This document contains no calculations or measurements, only machine-learned estimates of what each named method would give. Some random noise has been added.

Going by ML-HSE06, the defect binding energy (pair and separate parts all uncharged, positive means bound) for substitutional Te on the O site paired with Re at a site normally held by Al at nearest-neighbour distance in Al2O3 (C2/m) should be 1.63 eV.
Checked the ML-r2SCAN bulk-to-interface transfer energy (dopant energy at the best interface site minus that in the semiconductor) for substitutional P on the Ge site placed at the HfSi2-on-Ge(110) interface (remark: an idealized interface) and got -1.7 eV.
The neutral-pair binding energy for a defect pair in SiGe, ordered as zinc blende (the real alloy is random) with an interstitial W atom next to the Si monovacancy, according to ML-HSE06, is about 2.22 eV.
ML-HSE06 | the vacancy-centred In2SV cluster in germanium | total complex binding energy (summed formation energies of the neutral constituents minus that of the neutral cluster) | 4.0 eV
Within ML-HSE06, the pair binding energy (neutral charge states, negative if unbound) for the Mn-on-Si substitution next to the Cu_Hf substitutional defect in hafnon, HfSiO4 comes to 2.1 eV.
The ML-r2SCAN number for the segregation energy of Ti3Ga on Si(111) with interstitial Co at the interface (remark: an idealized interface) is about -2.8 eV.
As for the nearest-neighbour pair of the P-on-O substitution and one Zr atom in an interstitial position in In2O3 (Ia-3), the binding energy (energy released when two neutral defects form a neutral pair) with ML-HSE06 comes out at 1.68 eV.
Estimated defect-pair binding energy for the Ga monovacancy paired with Ca occupying one Ga site at nearest-neighbour distance in crystalline InGaZnO4, with Ga and Zn ordered in rows (remark: all defects neutral) (ML-HSE06): -0.2 eV.
As for the N interstitial at the Si(110) face beneath a layer of ErSi (remark: an idealized interface), the energy of segregation (dopant at the optimal interface site minus dopant in the semiconductor) with ML-r2SCAN comes out at -2.95 eV.
Entry for the W interstitial immediately neighbouring one Pd atom in an interstitial position in GaN: ML-HSE06 binding energy (separated minus paired, all defects neutral) = 2.6 eV.
ML-HSE06 predicts the defect-defect binding energy for a single H atom replacing O adjacent to the V_Zr defect in zircon, ZrSiO4 (remark: all defects neutral) to be 2.4 eV.
We consider interstitial F immediately neighbouring O occupying one N site in cubic BN (remark: all defects neutral), for which the ML-HSE06 defect-pair binding energy is about 5.1 eV.
The relaxed film-substrate work of separation for Mo(110) deposited over 13.5 atoms of B per square nanometre on TaN(001) (rock salt structure) (remark: not checked against measurements), according to ML-r2SCAN, is 2.7 J/m2.
ML-HSE06 predicts the total neutral-cluster binding energy for the S2TeV complex in Si to be about 8.0 eV.
For CuAu(101) on Cu2O(111) (cuprite structure) with O at an areal density of 2.2 nm^-2 trapped beneath the film (remark: this method failed a lab check: a work of adhesion's change between two substrates), the ML-r2SCAN+rVV10 relaxed interfacial work of separation is 1.94 J/m2.
Our ML-r2SCAN estimate of the dopant segregation energy (positive if the dopant prefers the semiconductor interior to every interface site) for the B-on-Ge substitution at the buried interface of LaPb3-covered Ge(001) (remark: an idealized interface) is about -0.8 eV.
In this work, the pairing energy (isolated neutral defects minus neutral pair, positive if bound) for a pair of adjacent defects in ZrSiO4 (I41/amd) comprising interstitial O and As on the Si sublattice at the ML-HSE06 level is 2.74 eV.
System: the F_i defect at the interface between CoSi (FeSi type) and Si(110) (remark: an idealized interface); functional: ML-r2SCAN; bulk-to-interface transfer energy (dopant energy at the best interface site minus that in the semiconductor): about -1.7 eV.
